Every entry in this file is a machine-learned estimate of what the listed functional would return, not a calculated or measured result. Some random noise has been added.

The surrogate r²SCAN functional places the dopant segregation energy for the WN/Si(110) heterointerface hosting Ru at an interstitial site (remark: an idealized interface) at -2.0 eV.
The surrogate HSE06 data give the E_b (neutral defects, positive means attraction) for a pair made of silver in an interstitial position and tin replacing lanthanum (Ag_i–Sn_La) in rhombohedral perovskite AlLaO3 as about 3.03 eV.
The surrogate r²SCAN prediction for the segregation energy (final minus initial energy as the dopant leaves the semiconductor interior for the best interface site) of the F interstitial at the plane of contact between Nb₂AlC (MAX phase) and Ge(110) (remark: an idealized interface) is -0.8 eV.
For the Au-O pair (Au_i–O_i) in B4 zinc(II) oxide, the pairing energy (positive means attraction) for neutral defects at the surrogate HSE06 level of theory is 0.5 eV.
System: the N_Si substitutional defect at the interface of Er₃Si₅ on Si(110) (remark: an idealized interface); functional: surrogate r²SCAN; dopant segregation energy (positive if the dopant prefers the semiconductor interior to every interface site): about -3.5 eV.
With the surrogate r²SCAN functional, the interface segregation energy (referenced to the dopant inside the semiconductor, negative if the best interface site attracts it) for the H_i defect at the buried interface of V₃Si-covered SiGe(110) (remark: an idealized interface) works out to about -1.3 eV.
The surrogate HSE06 number for the binding energy of the complex (neutral pair from neutral constituents, positive = bound) of a vacancy of N next to interstitial Na in beta-Si3N4 (P63/m) is 2.9 eV.
The surrogate HSE06 result for the pair binding energy for neutral defects (energy released on pairing) of a complex of Sn on a lattice site and Bi on a lattice site in Ge is 0.3 eV.
Going by surrogate r²SCAN, the relaxed work of separation (cost per unit area of detaching the film, with the impurity on the more favourable face) for an overlayer of Ba(110) on VC(110) with an amount of P equivalent to 2.33 ML at the buried interface (remark: not checked against measurements) should be about 0.8 J/m^2.
For the defect in Si-I made by adding the Pt_i defect to a monovacancy with one C substituted in its first shell, we find the surrogate HSE06 sequential binding energy (energy with which the preformed neutral cluster holds one further neutral interstitial) to be about 5.4 eV.
